Y5Ag4Pt [P4/mmm] by ML-r2SCAN meta-GGA → bulk elastic modulus 80 GPa
cubic ScS(100)/rhombohedral BaNiF₆(10-10) by ML-r²SCAN+rVV10 with HSE06 band edges (remark: this method failed a lab check) → n-type barrier height 0.56 eV
amorphous silicon titanium calcium oxynitride (Si₀.₄₉Ti₀.₃₈Ca₀.₁₃O₀.₆₆N₀.₈₀₇) by ML-r²SCAN with HSE06's shift (remark: a learned potential made the glass; this method failed a lab check) → estimated optical band gap Eg from the Tauc plot 3.35 eV
ordered Hg₀.₅Zn₀.₅S [Pna2₁], S interstitial by ML-r²SCAN+rVV10 with HSE06 band edges (remark: further charges may be stable) → (+1/0) thermodynamic transition level above the valence band edge 0.63 eV
Mo [Im-3m], dilute La solute by ML-r2SCAN meta-GGA → solution energy referenced to the solute's elemental chemical potential 3.39 eV
junction between β-Al₀.₂₅In₀.₂₅Ga₁.₅O₃ and β-Al₁.₂₅In₀.₅Ga₀.₂₅O₃, pseudomorphic on β-Al₀.₇₅Ga₁.₂₅O₃(010) by an ML model of a dielectric-dependent hybrid + spin-orbit coupling (remark: this method failed a lab check) → conduction-band offset (second layer minus the first layer) 0.39 eV
junction between BaTiO₃ and KNbₓSb₁₋ₓO₃ (x = 0.5), pseudomorphic on SrZr₀.₅Ti₀.₅O₃(001) by an ML model of a dielectric-dependent hybrid + spin-orbit coupling (remark: this method failed a lab check) → conduction-band offset (second layer minus the first layer) 0.66 eV
Sc2Mg3Zr3 [Amm2] by ML-r2SCAN meta-GGA → formation energy 0.04 eV per atom
Pd₂Ga/InAlP₂(001) metal-semiconductor junction by ML-r2SCAN meta-GGA → interfacial energy γ 0.79 J/m^2
ScSbS₃ [P1], (100) facet, from the bulk band edges by ML-HSE06 hybrid DFT → ionisation energy 5.80 eV
bilayer MoNI by ML-r²SCAN+rVV10 (remark: this method failed a lab check) → W_sep 0.310 J/m^2
iridium calcium boride IrCaB [Fdd2], (010) facet by ML-r2SCAN meta-GGA → r2SCAN-calculated hydrogen adsorption energy ΔE_H -0.98 eV
ordered Cs₀.₅K₂.₅Fe₄AgTe₆ [R32] by ML-r2SCAN meta-GGA → electronic part of the relative permittivity at the r²SCAN level 7.70
Co4Sb4MoW3O24 [P21] by ML-r²SCAN+U → hole eff. mass 11.3 m₀
a-Ta₀.₃₈Si₀.₃₂Al₀.₂₂Y₀.₀₈O₂.₀₄ by an ML model of a learned potential → density (d) 4.60 g/cc
ordered K₀.₅Na₀.₅Si [Cmmm], missing Si atom by ML-HSE06 hybrid DFT (remark: further charges may be stable) → (0/-1) thermodynamic transition level above the valence band edge 1.43 eV